Estimates for ideal, clean interfaces

Compound & Theory & Remark & Result \\
\hline
iron(110) on top of C49-structured titanium disilicide (001) & ML-estimated r2SCAN+rVV10 & this method has passed no lab check, and failed one on pairs that react & work of separation (WoS) 3.96 J/m² \\
I41md TaP(001) on I4/m Ti4O5(001) & ML-estimated r2SCAN+rVV10 & - & work of interfacial separation 3.07 J/m² \\
strontium(001) on top of quartz-structured silica(0001) & ML-estimated r2SCAN+rVV10 & this method failed a lab check: a work of adhesion's change between two substrates & work of separation (WoS) 0.32 J/m² \\
ZrW2(110) [Fd-3m]/ditungsten boride (101) [I4/mcm] & ML-estimated r2SCAN+rVV10 & - & work of interfacial separation 6.91 J/m² \\
LiZn(111) [Fd-3m]/lead fluoride (111) [Fm-3m] & ML-estimated r2SCAN+rVV10 & this method failed a lab check: work of separation & work of interfacial separation 1.13 J/m² \\
InGaP2(100) [P-4m2] [zincblende (110)]/indium antimonide (110) [F-43m] & ML-estimated r2SCAN+rVV10 & - & work of interfacial separation 0.65 J/m² \\
indium bismuthide (001) [P4/nmm]/TaRu(101) [P4/mmm] & ML-estimated r2SCAN+rVV10 & - & work of interfacial separation 2.05 J/m² \\
indium(101) [I4/mmm]/barium titanate (11-20) [R3m] & ML-estimated r2SCAN+rVV10 & this method failed a lab check: work of separation & work of interfacial separation 0.68 J/m² \\
tantalum nitride (100) [Fm-3m]/titanium diboride (10-12) [P6/mmm] & ML-estimated r2SCAN+rVV10 & - & work of interfacial separation 4.47 J/m² \\
Pm-3m CoAl(110) on P31c Si3N4(10-10) & ML-estimated r2SCAN+rVV10 & this method failed a lab check: work of separation & work of interfacial separation 2.57 J/m² \\
cadmium sulfide (110) [F-43m]/silver(III) oxide (110) [Fdd2] & ML-estimated r2SCAN+rVV10 & - & work of interfacial separation 1.97 J/m² \\
sodium selenide (111) [Fm-3m]/Li2CeP2(0001) [P-3m1] & ML-estimated r2SCAN+rVV10 & - & work of interfacial separation 0.42 J/m² \\
Ti5Si4(001) [P41212]/Nb4AlC3(0001) [P63/mmc] & ML-estimated r2SCAN+rVV10 & - & work of interfacial separation 3.86 J/m² \\
palladium silicide (11-21) [P-62m]/HfMo2(111) [Fd-3m] & ML-estimated r2SCAN+rVV10 & - & work of interfacial separation 4.56 J/m² \\
P42/nmc ZrO2(101) on I-42d CuGaS2(101) & ML-estimated r2SCAN+rVV10 & - & work of interfacial separation 0.85 J/m² \\
Fm-3m ThGe(100) on I4/mmm Y2BiO2(001) & ML-estimated r2SCAN+rVV10 & - & work of interfacial separation 1.83 J/m² \\
dicobalt silicide (001) [Pnma]/TaIr3(111) [Pm-3m] & ML-estimated r2SCAN+rVV10 & - & work of interfacial separation 4.65 J/m² \\
ruthenium diantimonide (110) [Pnnm]/silver indium telluride (110) [I-42d] & ML-estimated r2SCAN+rVV10 & - & work of interfacial separation 0.6 J/m² \\
CoGa(110) [Pm-3m]/trinickel phosphide (110) [I-4] & ML-estimated r2SCAN+rVV10 & - & work of interfacial separation 2.94 J/m² \\
SrPd5(10-10) [P6/mmm]/zinc tin arsenide (110) [I-42d] & ML-estimated r2SCAN+rVV10 & this method failed a lab check: work of separation & work of interfacial separation 2.68 J/m² \\
ruthenium aluminide (100) [Pm-3m]/FeAl3Si2(100) [Pbcn] & ML-estimated r2SCAN+rVV10 & - & work of interfacial separation 5.69 J/m² \\
Hf3AlN(001) [Cmcm]/phosphorus(010) [Cmce] & ML-estimated r2SCAN+rVV10 & this method failed a lab check: work of separation & work of interfacial separation 2 J/m² \\
tantalum phosphide (103) [I41md]/Ti9Se2(100) [Pbam] & ML-estimated r2SCAN+rVV10 & - & work of interfacial separation 4.33 J/m² \\
diiridium phosphide (110) [Fm-3m]/titanium trisulfide (001) [P21/m] & ML-estimated r2SCAN+rVV10 & this method failed a lab check: work of separation & work of interfacial separation 1.2 J/m² \\
P4/mmm CuAu(101) on P42/mnm IrO2(110) & ML-estimated r2SCAN+rVV10 & - & work of interfacial separation 1.9 J/m² \\
palladium silicide (10-10) [P-62m]/bismuth oxyselenide (112) [I4/mmm] & ML-estimated r2SCAN+rVV10 & this method failed a lab check: work of separation & work of interfacial separation 1.32 J/m² \\
diplatinum silicide (100) [I4/mmm]/barium hexafluorogermanate (01-12) [R-3m] & ML-estimated r2SCAN+rVV10 & this method failed a lab check: work of separation & work of interfacial separation 0.5 J/m² \\
SRO(100) [Pnma]/hafnium(10-11) [P63/mmc] & ML-estimated r2SCAN+rVV10 & - & work of interfacial separation 4.48 J/m² \\
ditantalum silicide (101) [I4/mcm]/Pm(0001) [P63/mmc] & ML-estimated r2SCAN+rVV10 & - & work of interfacial separation 3.06 J/m² \\
In(101) on LaOCl(001) (matlockite structure) & ML-estimated r2SCAN+rVV10 & this method failed a lab check: a work of adhesion's change between two substrates & work of separation (WoS) 0.29 J/m² \\
PtCoO2(01-12) [R-3m]/nickel subsulfide (01-12) [R32] & ML-estimated r2SCAN+rVV10 & - & work of interfacial separation 2.09 J/m² \\
Pm-3m ZrRh3(100) on P213 CoSi(100) & ML-estimated r2SCAN+rVV10 & - & work of interfacial separation 4.28 J/m² \\